# Predictions of a model fitted to DFT for known or invented materials

ML-DD-RSH-CAM run on Ag2ZnSiTe4 (I-4), P-on-Te substitution (remark: further charges may be stable) finished: ε(0/-) − Ev = 0.19 eV
ML-DFT (r2SCAN) run on CaCdTi2O6 (Pm) finished: valence-band hole effective mass = 2.36 m_0